Machine-learning estimates, not calculations

{"compound": "CoPt(100) (P4/mmm) deposited on Mo₃B₂(110) (P4/mbm)", "method": "ML-predicted r2SCAN+rVV10", "work of separation [J/m^2]": 5}
{"compound": "CoSi₂(111) (Fm3̄m) deposited on Ba₃As₂O₈(0001) (R3̄m)", "method": "ML-predicted r2SCAN+rVV10", "remark": "this method failed a lab check: work of separation", "work of separation [J/m^2]": 0.5}
{"compound": "Ru(0001) (P6₃/mmc) deposited on BeTe(111)B (F4̄3m)", "method": "ML-predicted r2SCAN+rVV10", "remark": "this method failed a lab check: work of separation", "work of separation [J/m^2]": 1.9}
{"compound": "Pnma MoGe2(001) on Fd-3m PrMg2(111)", "method": "ML-predicted r2SCAN+rVV10", "work of separation [J/m^2]": 2.7}
{"compound": "TaGe₂(101̄0) (P6₂22) deposited on Cs₂P₃(001) (Fmmm)", "method": "ML-predicted r2SCAN+rVV10", "remark": "this method failed a lab check: work of separation", "work of separation [J/m^2]": 0.5}
{"compound": "Ni₃N(112̄1) (P6₃22) deposited on CdS(110) (F4̄3m)", "method": "ML-predicted r2SCAN+rVV10", "remark": "this method failed a lab check: work of separation", "work of separation [J/m^2]": 1.6}
{"compound": "SnO(001) (P4/nmm) deposited on NaHoS₂(101̄4) (R3̄m)", "method": "ML-predicted r2SCAN+rVV10", "work of separation [J/m^2]": 0.4}
{"compound": "FePt(101) (P4/mmm) deposited on PdTe₂(0001) (P3̄m1)", "method": "ML-predicted r2SCAN+rVV10", "work of separation [J/m^2]": 1.8}